junction between AlAs and GaAs0.375P0.625, pseudomorphic on AlP(001)
functional: ML-HSE06 + SOC
remark: this method failed a lab check
conduction-band edge of GaAs0.375P0.625 above that of AlAs: 0.52 eV

tetragonal Tc2FeGa3 (#123)
functional: ML-DFT-r2SCAN
rigidity modulus: 67 GPa